# Properties predicted by machine learning for real and hypothetical materials

[an ML model of a dielectric-dependent hybrid with spin–orbit coupling] β-Al1.5In0.25Ga0.25O3/β-Al1.25In0.5Ga0.25O3 on β-Ga2O3(010) (remark: this method failed a lab check): E_c(β-Al1.25In0.5Ga0.25O3) - E_c(β-Al1.5In0.25Ga0.25O3) = -0.57 eV
[an ML model of a dielectric-dependent hybrid with spin–orbit coupling] PbTiO3/LaAlO3 on YAlO3(001) (remark: this method failed a lab check): E_c(LaAlO3) - E_c(PbTiO3) = 2.12 eV
[an ML model of a dielectric-dependent hybrid with spin–orbit coupling] β-AlxIn1−xGaO3 (x = 0.5)/β-Ga2O3 on β-Al0.75In0.5Ga0.75O3(−201) (remark: this method failed a lab check): E_c(β-Ga2O3) - E_c(β-Al0.5In0.5GaO3) = -0.25 eV
[an ML model of a dielectric-dependent hybrid with spin–orbit coupling] NaTaO3/SrTixGe1−xO3 (x = 0.75) on SrTiO3(001) (remark: this method failed a lab check): E_c(SrTi0.75Ge0.25O3) - E_c(NaTaO3) = -0.28 eV
[an ML model of a dielectric-dependent hybrid with spin–orbit coupling] CaTiO3/YInO3 on BiInO3(001) (remark: this method failed a lab check): E_c(YInO3) - E_c(CaTiO3) = 1.05 eV
[an ML model of a dielectric-dependent hybrid with spin–orbit coupling] AgNbO3/LaScO3 on La0.5Bi0.5LuO3(001) (remark: this method failed a lab check): E_c(LaScO3) - E_c(AgNbO3) = 3.05 eV
[an ML model of a dielectric-dependent hybrid with spin–orbit coupling] SrxPb1−xGeO3 (x = 0.5)/KTaxSb1−xO3 (x = 0.5) on NdGaO3(001) (remark: this method failed a lab check): E_c(KTa0.5Sb0.5O3) - E_c(Sr0.5Pb0.5GeO3) = 2.79 eV
[an ML model of a dielectric-dependent hybrid with spin–orbit coupling] PbTiO3/LaScO3 on Ba0.5Pb0.5ZrO3(001) (remark: this method failed a lab check): E_c(LaScO3) - E_c(PbTiO3) = 2.73 eV
[an ML model of a dielectric-dependent hybrid with spin–orbit coupling] β-Al0.5In0.5GaO3/β-Al0.25In0.25Ga1.5O3 on β-AlIn0.25Ga0.75O3(001) (remark: this method failed a lab check): E_c(β-Al0.25In0.25Ga1.5O3) - E_c(β-Al0.5In0.5GaO3) = 0.07 eV
[an ML model of a dielectric-dependent hybrid with spin–orbit coupling] β-(AlxGa1−x)2O3 (x = 0.625)/β-(AlxGa1−x)2O3 (x = 0.375) on β-Al1.5In0.5O3(−201) (remark: this method failed a lab check): E_c(β-Al0.75Ga1.25O3) - E_c(β-Al1.25Ga0.75O3) = -0.45 eV
[an ML model of a dielectric-dependent hybrid with spin–orbit coupling] SrSn0.75Ge0.25O3/NaTaO3 on BaHf0.75Ti0.25O3(001) (remark: this method failed a lab check): E_c(NaTaO3) - E_c(SrSn0.75Ge0.25O3) = 0.60 eV
[an ML model of a dielectric-dependent hybrid with spin–orbit coupling] β-(AlxGa1−x)2O3 (x = 0.375)/β-(AlxIn1−x)2O3 (x = 0.75) on β-Ga2O3(001) (remark: this method failed a lab check): E_c(β-Al1.5In0.5O3) - E_c(β-Al0.75Ga1.25O3) = 0.18 eV